Estimates, from a fitted model

# ML-estimated atomic volume [Å^3]; ML-estimated thermal conductivity [W/(m K)]
YHo7O12, 14.8, 5.8
SrCu2Ge (R-3m), 20, 29.6
ScNi4Cd2, 14.6, 31.6
K4Rb2CuSi2O8, 17.4, 1.43
Rb2SnC4O8, 14.9, 1.69
Ag4NiSn2Se7, 25, 0.353
Rb14Sr5Ni3O15, 22, 1.01
NaLiSe, 20, 2.86
Cs2SbSO4F3, 19.8, 0.65
Ba2ScBiO5, 17.0, 1.40
Sr0.92Ba0.08VO3, 11.5, 21.2
V1.92Hg2Sb0.08O7, 14.1, 1.44
Ni13P9, 11.8, 19.3
Hf4Ag2O3, 14.6, 10.8
CdSeAlH4Br, 19.0, 1.34
Re3C9Se2O9, 17.6, 4.56
AsHCl6, 26, 1.35
BaZn4Co, 19.2, 12.1
SbPdAu, 18.6, 14.5
EuC2S2(IF)6, 28, 1.06
CuB2As2H6O12, 9.7, 3.12
Rb2Al2P2S9 (Pmn21), 26, 1.20
BaAlSiO4(OH), 11.6, 2.45
In0.16Ga1.84O3, 10.7, 8.0
K4In2Ge8O21, 14.5, 2.39
Ba2ScCu3O7, 13.0, 4.32
TiW2O6, 10.9, 5.2
Ce3Al2Si8, 19.6, 13.5
HfNaON, 12.5, 6.5
YTbP2H5NO9, 10.5, 1.37
K2CaH2Te2O9, 13.6, 1.52
TbInAs2, 24, 8.1